Machine-learning estimates, not calculations

At the ML-r2SCAN+rVV10 level, Pt(100) (Fm-3m) on Sr(0001) (P6_3/mmc) shows a work of separation of 3.45 J/m².
According to ML-r2SCAN+rVV10, NiGe(001) (Pnma) on TiSi2(001) (Cmcm) has a work of separation of 2.2 J/m².
At the ML-r2SCAN+rVV10 level, Y4C5(100) (Pbam) on Ti2GaC(0001) (P6_3/mmc) shows a work of separation of 2.22 J/m².
At the ML-r2SCAN+rVV10 level, LiI(100) (Fm-3m) on InS(100) (Pnnm) shows a work of separation of 0.2 J/m².
At the ML-r2SCAN+rVV10 level, P4/mcc NbTe4(100) on P21/c Pt5Se4(001) shows a work of separation of 0.73 J/m².
At the ML-r2SCAN+rVV10 level, In(001) (I4/mmm) on Hf3AlN(001) (Cmcm) shows a work of separation of 2.19 J/m².
According to ML-r2SCAN+rVV10, Fm-3m Ir(111) on Im-3m V(111) has a work of separation of 6.13 J/m².
At the ML-r2SCAN+rVV10 level, TiSe2(0001) (P-3m1) on K2Se(111) (Fm-3m) (remark: this method failed a lab check: work of separation) shows a work of separation of 0.31 J/m².